| Compound | Theory | Remark | Static dielectric constant |
|---|---|---|---|
| amorphous In56Sn39W5 oxide | ML-DFT (r2SCAN) | a learned potential made the glass | 16.0 |
| amorphous Ge51Si31Ga18 oxide | ML-DFT (r2SCAN) | a learned potential made the glass | 5.65 |
| amorphous hafnium aluminum zirconium oxide (Hf₀.₅₄Al₀.₂₈Zr₀.₁₈O₁.₈₆) | ML-DFT (r2SCAN) | a learned potential made the glass | 17.4 |
| amorphous aluminum boron silicon strontium oxide (Al₀.₅₅B₀.₂₉Si₀.₁₂Sr₀.₀₄O₁.₅₄) | ML-DFT (r2SCAN) | a learned potential made the glass | 6.45 |
| a-Te-Ge-Si-Se (21 at.% Ge, 14 at.% Si and 12 at.% Se, balance Te) | ML-DFT (r2SCAN) | a learned potential made the glass | 15.6 |
| amorphous tantalum germanium oxide (Ta₀.₅₆Ge₀.₄₄O₂.₂₈) | ML-DFT (r2SCAN) | a learned potential made the glass | 12.1 |
| amorphous yttrium lutetium hafnium oxide (Y₀.₄Lu₀.₃₄Hf₀.₂₆O₁.₆₃) | ML-DFT (r2SCAN) | a learned potential made the glass | 17.7 |
| a-YHfON (24.6 at.% Y, 16.4 at.% Hf, 37.1 at.% O and 21.8 at.% N) | ML-DFT (r2SCAN) | a learned potential made the glass | 21.3 |
| amorphous aluminum magnesium phosphorus oxide (Al₀.₄₇Mg₀.₄₂P₀.₁₁O₁.₄) | ML-DFT (r2SCAN) | a learned potential made the glass | 8.2 |
| amorphous lutetium titanium zirconium oxide (Lu₀.₄₅Ti₀.₃Zr₀.₂₅O₁.₇₇₅) | ML-DFT (r2SCAN) | a learned potential made the glass | 20.4 |
| amorphous aluminum magnesium oxide (Al₀.₇₂Mg₀.₂₈O₁.₃₆) | ML-DFT (r2SCAN) | a learned potential made the glass | 8.7 |
| amorphous gallium zinc aluminum oxide (Ga₀.₄₈Zn₀.₄Al₀.₁₂O₁.₃) | ML-DFT (r2SCAN) | a learned potential made the glass | 11.3 |
| amorphous hafnium titanium aluminum oxide (Hf₀.₃₄Ti₀.₃₄Al₀.₃₂O₁.₈₄) | ML-DFT (r2SCAN) | a learned potential made the glass | 18.1 |
| amorphous Ge31Te54Se15 | ML-DFT (r2SCAN) | a learned potential made the glass | 21.6 |
| Ni-C metallic glass (39 at.% C, balance Ni, 2.525 g/cm3) | ML-DFT (r2SCAN) | a learned potential made the glass | 15.8 |
| amorphous Sn41In39Zr20 oxide | ML-DFT (r2SCAN) | a learned potential made the glass | 16.7 |